Estimates from a network trained on simulations for real and hypothetical materials (not first-principles results)

Compound  Symmetry  System  Theory  Remark  Result
Ba4 O16 P4 Zr1  R-3m  -  ML-r²SCAN  -  E$_f$ -3.12 eV atom⁻¹
amorphous SiO2/HfO2 with an oxide layer of 75% U and 25% Te  -  -  ML-r²SCAN  a learned potential made the glass; this method failed a lab check; the HfO2 is largely crystalline  threshold voltage shift -0.391 V
Fe3 O6 Ru1(21-34) surface  R-3  -  ML-r²SCAN  -  surface formation energy 1.31 J/m2
CuTa2O6  Pbam  -  ML-HSE06  without LO-TO splitting  top zone-centre optical mode 915 cm^-1
LaAlCu  P21  Cu and Al on each other's sites, charge: 0  ML-r²SCAN  -  energy cost of swapping two nearby atoms 0.30 eV
Sr3Ta5O15  P4/mbm  (110) surface  ML-r²SCAN  -  surface formation energy 1.20 J/m2
Co1 Na6 O4  P4$_2$/nmc  300 K  ML-r2SCAN+U  -  lattice thermal conductivity κ$_l$ in the absence of isotopic disorder 2.63 W/(m K)
Au1 Zn3  Pm-3m  diffusion of interstitial Zn, path: the easiest  ML-r2SCAN on a learned potential's paths  -  migration energy 0.01 eV
Mg2SnGeN4  Pmn21  Er on Sn's site  ML-HSE06  further charges may be stable; 4f levels left out  (0/−1) charge transition level above the VBM 0.66 eV
Ag2 Al2 Se3 Te1(11-1) surface  C2  -  ML-r2SCAN+rVV10  -  surface formation energy 0.50 J/m2
In$_3$Ru electrode on a-HfO$_2$  -  -  ML-r²SCAN  a learned potential made the glass; this method failed a lab check  effective work function 3.92 eV
Ga3 Se4 Ta1  R-3m  -  ML-r2SCAN+rVV10  -  E$_f$ -0.50 eV atom⁻¹
Te2HfO6  P42/mnm  -  ML-r²SCAN  -  E$_f$ -1.83 eV atom⁻¹
InGaP$_2$(110) with a Hf$_2$Si overlayer  -  -  ML-r²SCAN  -  interfacial energy 0.45 J/m2
As2 Be1 Sn1  I-42d  interstitial Pd, at the chemical potential limit most favorable to the defect  ML-r2SCAN with HSE06 band edges  further charges may be stable  midgap formation energy 1.81 eV
SnO$_2$-BaO-In$_2$O$_3$ glass (molar ratio 46.3:40.7:13)  -  -  ML-r²SCAN  a learned potential made the glass  static relative permittivity ε$_r$ 14.1